# Values estimated by a neural network for possibly hypothetical materials (not first-principles results)

amorphous Ti55Mg25Si20 oxynitride with 50% N / ML-r2SCAN with HSE06's shift (remark: a learned potential made the glass; this method failed a lab check) / predicted Eg (Tauc): 3.20 eV
FePt(101)/BaNiO3(10-10) / ML-r2SCAN+rVV10 with HSE06 band edges (remark: this method failed a lab check) / n-type Schottky barrier height: 0.57 eV